Surrogate-model predictions

MgO, diffusion of the Ge_Mg-Va_Mg complex, q=-2 / ML-estimated r2SCAN / migration barrier: 2.28 eV